Crystal, Functional, Remark, Conduction band offset E_c(PbTi₀.₅Ge₀.₅O₃) − E_c(SrGeO₃) [eV]
"SrGeO₃/PbTi₀.₅Ge₀.₅O₃ heterostructure, coherently strained to (001)-oriented KNbO₃", an ML model of a dielectric-dependent hybrid + spin-orbit coupling, this method failed a lab check, 1.93